Estimates, from a fitted model

Columns: ML-estimated formation enthalpy [eV/atom]; ML-estimated thermal conductivity [W/(m K)]
Pt2Ni | -0.07 74
Na3MoN3 | -0.47 4.1
LiAg2IO | -0.8 0.59
CeGe2O6 | -2.5 6.6
SrSiF6 | -3.8 2.7
NdO2 | -3.2 4.6
K3Na2Ga2H13Pd | -0.25 1.5
Fe6O12Te | -1.6 7.7